Neither calculated nor measured, every value below is a machine-learned model's estimate of what the named method would find. Some random noise has been added.

We report the ML-predicted DFT-HSE06 binding energy E_b for neutral pair from neutral constituents (energy released on pairing) for a defect pair of an interstitial scandium atom and lithium on the zinc site in cubic zinc selenide as 3.1 eV.
The ML-predicted DFT-HSE06 functional places the binding energy (positive if they attract) (between neutral defects) for Co on Ga's site next to Sr on Ga's site in CuAu-I ordered InGaAs2 (P-4m2, an ordered alloy) at 0.9 eV.
The ML-predicted DFT-HSE06 data give the pair binding energy (neutral defects, positive means attraction) for a pair made of a Cd-on-Hf substitution and a Bi-on-O substitution in orthorhombic HfO2 (Pca21) as about 3.6 eV.
Here the binding energy (energy released on pairing) for neutral pair from neutral constituents for Sc at the Zn position neighboring an interstitial Al atom in cubic ZnS is given by ML-predicted DFT-HSE06 as 0.5 eV.
The ML-predicted DFT-HSE06 data give the pairing energy for neutral defects (positive if bound) for a Nb_i-O_S pair in 2H-tungsten(IV) sulfide as 0.86 eV.
